Estimates, from a fitted model

Columns: ML-estimated fundamental band gap [eV]; ML-estimated thermal conductivity [W/(m K)]
Ir<sub>0.536</sub>Ru<sub>0.134</sub>S<sub>2</sub> 1.26 7.6
Y(InO2)3 3.35 8.3
ErC2SeS3I3 2.22 0.98
Mg<sub>0.2</sub>Cd<sub>0.8</sub>Sb 0.56 1.35
RbAlP2Se7 2.36 0.78
Sn<sub>2</sub>BVO<sub>8</sub> 3.21 4.52
K<sub>3</sub>Ta<sub>2</sub>PSe<sub>11</sub> 1.67 0.71
Cs<sub>2</sub>AgIn<sub>0.9</sub>Ho<sub>0.1</sub>F<sub>6</sub> 4.60 0.88
Cu3Ge3S10Ni 1.32 1.49
KTbSi0.05Ge0.95S4 3.15 1.30
Mg<sub>2</sub>Ga<sub>2</sub>O<sub>2</sub>Se<sub>3</sub> 2.93 3.35
Cu<sub>2</sub>Zn<sub>0.46</sub>Cd<sub>0.54</sub>SnS<sub>4</sub> 1.39 2.80
P-3m1 GeBi4Se7 0.41 0.80
K<sub>1.94</sub>Cs<sub>0.06</sub>Pt 1.65 1.38
Bi0.8In0.2SeI 1.29 0.483
Pr3ErBr12 4.53 0.52
Ga<sub>0.56</sub>In<sub>0.44</sub>P 1.99 16.9
CsSnF2.6Br0.4 3.78 0.73
Li2PH11O8 7.16 1.33
Cu<sub>3</sub>NbS<sub>3.88</sub>Se<sub>0.12</sub> (No. 215) 2.54 3.74
GaV<sub>4</sub>S<sub>7.6</sub>O<sub>0.4</sub> 0.30 2.31
diyttrium triselenide 2.22 2.59
RbLi2TbBr6 5.24 0.486
Sr<sub>2</sub>NiGe<sub>2</sub>PdO<sub>9</sub> 2.23 2.10